These calculated values have been blurred a little, so none is exact

Formula, Case, Functional, Remark, Thermodynamic charge transition level (+1/0) from the valence band [eV]
"Hf0.5Zr0.5O2 in hafnia's polar orthorhombic form, with Hf and Zr in alternate (001) planes", Al_Zr-Ga_Hf complex, approximate HSE06, the host may rearrange around Al_Zr–Ga_Hf(+1); the host may rearrange around Al_Zr–Ga_Hf(0), 1.39